Surrogate-model predictions

When WTe2(001) on a TiPtGe(110) substrate is calculated with ML-predicted r2SCAN+rVV10 (remark: this method failed a lab check: work of separation), the work of separation is 0.9 J/m².
When MnPt(001) on a BeO(10-10) substrate is calculated with ML-predicted r2SCAN+rVV10 (remark: this method failed a lab check: work of separation), the work of separation is 1.4 J/m².
We ran ML-predicted r2SCAN+rVV10 on Ta3B2(100) on a c-BN(110) substrate (remark: this method failed a lab check: work of separation) and found that its work of separation is 2.2 J/m².
When RbAgO(101) on a monoclinic HfZrO4(102) [ferroelectric hafnia (210)] substrate is calculated with ML-predicted r2SCAN+rVV10, the work of separation is 1.1 J/m².
When Pm-3m TiTc(110) on I4/mmm WSi2(001) is calculated with ML-predicted r2SCAN+rVV10, the work of separation is 4.8 J/m².
When the Sc(0001)–V-terminated V2AlC(0001) (211 MAX structure) interface is calculated with ML-predicted r2SCAN+rVV10 (remark: this method has passed no lab check, and failed one on pairs that react), the work of separation is 3.9 J/m².
We ran ML-predicted r2SCAN+rVV10 on SrAg5(0001) on an InF3(0001) substrate (remark: this method failed a lab check: work of separation) and found that its work of separation is 1.6 J/m².
We ran ML-predicted r2SCAN+rVV10 on P42/mnm Ti2N(111) on I4/mmm Cs2HgO2(110) (remark: this method failed a lab check: work of separation) and found that its work of separation is 3.2 J/m².
When Cd(0001) on CaCO3(10−14) (calcite structure) is calculated with ML-predicted r2SCAN+rVV10 (remark: this method failed a lab check: a work of adhesion's change between two substrates), the work of separation is 0.4 J/m².
When Pt(111) on a PbTi3O7(001) substrate is calculated with ML-predicted r2SCAN+rVV10 (remark: this method failed a lab check: work of separation), the work of separation is 1.3 J/m².
When PdTe(10-10) on a Sn(110) substrate is calculated with ML-predicted r2SCAN+rVV10, the work of separation is 1.1 J/m².
We ran ML-predicted r2SCAN+rVV10 on ScGe2(010) on a LaCuO2(01-12) substrate (remark: this method failed a lab check: work of separation) and found that its work of separation is 1.7 J/m².
We ran ML-predicted r2SCAN+rVV10 on the Ba(110)–V-terminated VB2(0001) (aluminium diboride structure) interface (remark: this method has passed no lab check, and failed one on pairs that react) and found that its work of separation is 1.8 J/m².
We ran ML-predicted r2SCAN+rVV10 on hexagonal Si3N4(10-10) on a BaZnF4(110) substrate and found that its work of separation is 1.7 J/m².
We ran ML-predicted r2SCAN+rVV10 on NdMg2(100) on a NiSi(111) substrate and found that its work of separation is 3.1 J/m².
When Ni2Si(101) on a W2B(101) substrate is calculated with ML-predicted r2SCAN+rVV10, the work of separation is 5.1 J/m².
We ran ML-predicted r2SCAN+rVV10 on V3S(100) on a Ru(0001) substrate and found that its work of separation is 4.3 J/m².
We ran ML-predicted r2SCAN+rVV10 on P6/mmm MgB2(10-10) on R-3m RbSmO2(0001) (remark: this method failed a lab check: work of separation) and found that its work of separation is 0.5 J/m².
We ran ML-predicted r2SCAN+rVV10 on Au(100) on a Mo3B2(201) substrate and found that its work of separation is 3.2 J/m².
When P6/mmm FeSn(10-10) on Im-3m Mo(110) is calculated with ML-predicted r2SCAN+rVV10, the work of separation is 3.1 J/m².
When YPt2(110) on a HfSi2(001) substrate is calculated with ML-predicted r2SCAN+rVV10, the work of separation is 3.2 J/m².
We ran ML-predicted r2SCAN+rVV10 on the Sn(100)–LiCl(001) (rock salt structure) interface (remark: this method failed a lab check: a work of adhesion's change between two substrates) and found that its work of separation is 0.3 J/m².
When Ti(10-11) on a ScVO4(101) substrate is calculated with ML-predicted r2SCAN+rVV10 (remark: this method failed a lab check: work of separation), the work of separation is 3.7 J/m².
We ran ML-predicted r2SCAN+rVV10 on Cu2O(110) on a NbRuSb(100) substrate and found that its work of separation is 2.2 J/m².